Compound; Theory; Interface dipole [eV]
R-3c Al2O3(0001) on Fm-3m MgSe(100); ML-r2SCAN+rVV10; -1.0
Li2O(111)/AlP(110); ML-r2SCAN+rVV10; -2.1
C2/m NbSb2(20-1) on P42/mnm SnO2(110); ML-r2SCAN+rVV10; -1.2
InGaO3(0001)/monoclinic AlTaO4(010), lattice match 2; ML-r2SCAN+rVV10; -0.4